These calculated values have been blurred a little, so none is exact

crystal, space group, system, functional, remark, result
Ge, -, (Ga(Ge) + S(Ge)) complex, approximate HSE06, -, (+1/0) CTL above the VBM 0.59 eV
α-Al2O3, R-3c, C on Al's site next to interstitial O, approximate HSE06, some electrons of C_Al–O_i(-5) may be the host's own; C_Al–O_i(-5) may not be converged, (-3/-5) CTL above the VBM 7.32 eV
alpha-quartz SiO2, P3_221, (C(Si) + N(O)) complex, approximate HSE06, C_Si–N_O(+2) has rearranged away from the named sites; the host may rearrange around C_Si–N_O(+1), (+2/+1) CTL above the VBM 0.78 eV
ZrHfO4, Pc, "(Ta(Hf) + V(Zr)) complex, an ordered alloy", approximate HSE06, Ta_Hf–v_Zr(+1) can rearrange into a lower defect; the host may rearrange around Ta_Hf–v_Zr(+1); the host may rearrange around Ta_Hf–v_Zr(0); Ta_Hf–v_Zr can rearrange into a lower defect, (+1/0) CTL above the VBM 1.19 eV
anatase TiO2, I41/amd, Y on Ti's site next to interstitial H, approximate HSE06, -, (+1/0) CTL above the VBM 0.44 eV
Si, -, (Au(Si) + Ga(Si)) complex, approximate HSE06, -, (0/-1) CTL above the VBM 0.3 eV
4H-SiC, P6_3mc, (V(C) + V(C)) complex, approximate HSE06, -, (+2/+1) CTL above the VBM 1.16 eV
cubic diamond (C), -, (Sn(C) + V(C)) complex, approximate HSE06, -, (0/-1) CTL above the VBM 2.44 eV
monoclinic HfO2, -, (S(O) + S(O)) complex, approximate HSE06, a level of S_O–S_O may be missing, (+2/0) CTL above the VBM 1.95 eV
2H-WSe2, P63/mmc, Re on W's site next to a vacancy of Se, approximate HSE06, -, (0/-1) CTL above the VBM 0.83 eV
h-BN, P6_3/mmc, (N(B) + V(B)) complex, approximate HSE06, -, (-1/-2) CTL above the VBM 3.93 eV
beta-Ga2O3, -, (Al(Ga) + Zn(Ga)) complex, approximate HSE06, -, (0/-1) CTL above the VBM 0.87 eV
AlN, -, (Sc(Al) + V(N)) complex, approximate HSE06, at or just beyond a band edge in HSE06, (-2/-3) CTL above the VBM 5.41 eV
wurtzite GaN, P63mc, Be on Ga's site next to Be on Ga's site, approximate HSE06, the host may rearrange around Be_Ga–Be_Ga(+1), (+1/-1) CTL above the VBM 0.44 eV
bixbyite In2O3, Ia-3, (N(O) + H(i)) complex, approximate HSE06, N_O–H_i(+4) may not be converged, (+4/+3) CTL above the VBM 1.35 eV
Si2N2O, Cmc21, C on N's site next to a vacancy of N, approximate HSE06, C_N–v_N(0) can rearrange into a lower defect; C_N–v_N can rearrange into a lower defect, (0/-1) CTL above the VBM 4.34 eV
zinc-blende SiGe, -, "(C(Si) + F(i)) complex, an ordered alloy", approximate HSE06, C_Si–F_i(+1) can rearrange into a lower defect; C_Si–F_i(-1) can rearrange into a lower defect, (+1/-1) CTL above the VBM 0.49 eV
AlAs, -, (C(As) + V(Al)) complex, approximate HSE06, C_As–v_Al can rearrange into a lower defect, (-1/-2) CTL above the VBM 0.74 eV
GaP, -, (N(P) + V(P)) complex, approximate HSE06, N_P–v_P can rearrange into a lower defect, (+1/-1) CTL above the VBM 1.43 eV
zinc-blende GaAs, F-43m, Cu on Ga's site next to Sn on Ga's site, approximate HSE06, at or just beyond a band edge in HSE06, (+1/0) CTL above the VBM 0.05 eV
wurtzite ZnO, P63mc, Cu on Zn's site next to a vacancy of Zn, approximate HSE06, -, (+1/0) CTL above the VBM 0.07 eV